Estimates, from a fitted model

# ML-estimated enthalpy of formation from the elements [eV/atom]; ML-estimated volume per atom [Å^3]; ML-estimated bulk modulus [GPa]; ML-estimated coefficient of thermal conductivity [W/(m K)]
SSb3 is -0.14 27.4 41.2 1.09
RbC is 0.00 29.5 17.0 2.14
Ti2MnCu (Pm-3m, no. 221) is -0.15 14.30 129 18.1
ordered GaSb0.6As0.4 is -0.29 25.9 65 11.3
SiB is -0.07 11.55 152 37.0
Li2CuS2 is -0.98 15.75 50 7.9
Cs4O3 is -1.22 28.4 22.8 0.85
Pt4FeAl3 is -0.86 14.28 211 13.9